A fitted model's guesses for known or invented materials

According to ML-r2SCAN, Ti₆ScS₃ (P2₁/m) has a G-modulus of 63 GPa.

At the ML-r2SCAN level, ordered Zr₃CTe₁.₅Se₀.₅ (C2/m) shows a G-modulus of 76 GPa.

According to ML-r2SCAN, Sm2RuMn3 (P63/mmc) has a G-modulus of 35.6 GPa.

According to ML-r2SCAN+rVV10, Pb₂SrBa₂Br₄ (P3̄m1) has a G-modulus of 9.1 GPa.